Estimates, from a fitted model

compound | ML-estimated band-gap energy [electron volts]
Ba2 Ge1 Te4, 1.07
Yb$_2$Se$_{0.81}$S$_{2.19}$, 2.01
ZnS$_{0.23}$O$_{0.77}$, 2.88
Ho2 In1 K5 S4 Te3, 2.36
Ni$_{0.3}$Cu$_{0.7}$O, 1.43
Sn$_{0.18}$Ge$_{0.82}$Te, 0.57
MoS$_{0.77}$Se$_{1.23}$, 1.67
Nd0.05Ca0.95MnO3, 1.46
Na2EuS4Ge, 2.55
Ba1 Se4 Sn1 Sr1, 2.17
Cu$_3$SbS$_{3.96}$Se$_{0.04}$, 0.88
O4 S4 Ti1 Y4, 0.98
In$_{0.92}$Al$_{1.08}$CdSe$_4$, 2.46
Cd2 P2 Se5, 2.05
CdHCl0.8Br0.2O, 4.11
Ga4Cu1.99Ag0.01Te7, 1.11